Machine-learning estimates, not calculations

Task: estimate the ML-r2SCAN+rVV10 result for Fd-3m Si(111) on P-3m1 MgBe2N2(0001).
Answer: separation work 0.89 J m-2

Q: What does ML-r2SCAN+rVV10 give for a Pm$\bar{3}$m Ti$_{3}$AlN(111)/Pm$\bar{3}$m LaCd(110) stack?
A: The separation work is 2.47 J m-2.

Task: estimate the ML-r2SCAN+rVV10 result for a C2/m HgCdO$_{2}$(11$\bar{1}$)/R$\bar{3}$ BiI$_{3}$(01$\bar{1}$2) stack.
Answer: separation work 0.47 J m-2

Task: estimate the ML-r2SCAN+rVV10 result for a Pnma IrSi(101)/Cmcm ZrGe$_{2}$(021) stack.
Answer: separation work 2.16 J m-2

Q: What does ML-r2SCAN+rVV10 give for a Fd$\bar{3}$m LaMg$_{2}$(111)/Fm$\bar{3}$m TaN(100) stack?
A: The separation work is 2.09 J m-2.

Task: estimate the ML-r2SCAN+rVV10 result for a Pm$\bar{3}$m TiIr$_{3}$(100)/Im$\bar{3}$m W(111) stack.
Answer: separation work 5.61 J m-2

Q: What does ML-r2SCAN+rVV10 give for a Cmcm YGe(010)/R$\bar{3}$m Sr$_{2}$NBr(10$\bar{1}$4) stack (remark: this method failed a lab check: work of separation)?
A: The separation work is 1.47 J m-2.

Q: What does ML-r2SCAN+rVV10 give for an I4/mmm TiAl$_{3}$(001)/Pbcn FeAl$_{3}$Si$_{2}$(001) stack?
A: The separation work is 3.53 J m-2.

Q: What does ML-r2SCAN+rVV10 give for a CuZn(110) coating on aluminium diboride-type YB$_{2}$(10$\bar{1}$1) (remark: this method has passed no lab check, and failed one on pairs that react)?
A: The ideal work of separation (W$_{sep}$) is 2.59 J m-2.

Task: estimate the ML-r2SCAN+rVV10 result for a Cmcm YBO$_{3}$(100)/Fm$\bar{3}$m Mg$_{2}$Ge(110) stack.
Answer: separation work 1.3 J m-2

Q: What does ML-r2SCAN+rVV10 give for a P2$_{1}$/c MoO$_{2}$(10$\bar{1}$)/Pm$\bar{3}$m FeNi$_{3}$(111) stack?
A: The separation work is 2.04 J m-2.

Task: estimate the ML-r2SCAN+rVV10 result for P42/mnm CrO2(100) on Pnnm Pd2B(101).
Answer: separation work 1.45 J m-2